These calculated values have been blurred a little, so none is exact.

The approximate DFT-HSE06 number for the binding energy (positive if they attract) (between neutral defects) of a H–vacancy defect pair (Hᵢ–V_C) in 3C-silicon carbide (F4̄3m) is about 3.50 eV.
For reference, the approximate DFT-HSE06 binding energy (positive if they attract) (between neutral defects) for a vacancy–Si defect pair (V_Sb–Si_Sb) in gallium antimonide (remark: Si_Sb–v_Sb can rearrange into a lower defect; v_Sb can rearrange into a lower defect) is about 0.79 eV.
Within approximate DFT-HSE06, the binding energy (positive if they attract) (between neutral defects) for a Ge–C defect pair (Ge_Al–C_N) in aluminum nitride comes to 5.5 eV.
Result for a H–vacancy defect pair (Hᵢ–V_O) in disilicon dinitride oxide (Cmc2₁) (remark: the atom fills the vacancy), approximate DFT-HSE06 level, binding energy (positive if they attract) (between neutral defects): about 1.50 eV.
